Surrogate-model predictions

rutile SnO2, O at an interstitial site directly beside Ag on the Sn sublattice by estimated HSE06 (remark: shallow levels aren't counted) → transition level above valence band (-2/-3) 2.6 eV